Learned estimates of DFT results for real and hypothetical materials

| Crystal | Symmetry | Method | Estimated band gap [eV] |
|---|---|---|---|
| YThAsTe2 | #11 | ML-DFT-HSE06 | 1.03 |
| SnCO3 | P63mc | ML-DFT-HSE06 | 3.94 |
| GaSiO$_2$ | #146 | ML-DFT-HSE06 | 0.51 |
| SrCuS$_2$ | #71 | ML-DFT-HSE06 | 0.00 |
| HfSSe | P63/mmc | ML-HSE06 with spin-orbit coupling | 1.14 |
| CrV$_3$O$_8$ | #5 | ML-DFT-HSE06 | 1.98 |
| Au$_2$ScCrTe$_4$ | #15 | ML-DFT-HSE06 | 0.00 |
| Fe$_5$Ga$_4$Se | #194 | ML-DFT-HSE06 | 0.00 |
| CdReSi$_2$N$_4$Cl$_2$ | #7 | ML-DFT-HSE06 | 2.11 |
| Li$_4$BiInO$_6$ | #5 | ML-DFT-HSE06 | 3.36 |
| MgWCCl$_2$O$_5$ | #128 | ML-DD-r2SCANH with spin-orbit coupling | 5.73 |
| CuTi$_3$O$_7$ | #9 | ML-DFT-HSE06 | 3.29 |
| Os$_2$Si$_3$ | #60 | ML-G0W0 with spin-orbit coupling | 1.21 |
| Rb2AgTlCl6 | I4/mmm | ML-DFT-HSE06 | 0.93 |
| Ce$_2$O$_3$ | #60 | ML-DD-RSH-CAM | 3.45 |
| Cs$_3$Sb$_{13}$As$_{10}$ | #148 | ML-DFT-HSE06 | 1.06 |
| Rb$_3$Hg$_2$SnBi | #11 | ML-DFT-HSE06 | 0.70 |
| Y$_9$Th$_3$Te$_4$N$_8$ | #166 | ML-DFT-HSE06 | 0.00 |
| Sr$_3$SbBO$_3$ | #194 | ML-DD-r2SCANH with spin-orbit coupling | 3.56 |
| Cd$_4$NiO$_5$ | #36 | ML-GW (G0W0 from r2SCAN) | 0.50 |
| AlCr$_2$VO$_6$ | #146 | an ML model of an optimally tuned hybrid with spin-orbit coupling | 3.19 |
| CuNiCoFeO$_4$ | #61 | ML-DFT-HSE06 | 2.24 |
| Pb$_2$GeO$_4$ | #62 | ML-DD-r2SCANH with spin-orbit coupling | 4.35 |
| LiAu$_2$Sc$_3$O$_6$ | #63 | ML-DFT-HSE06 | 3.31 |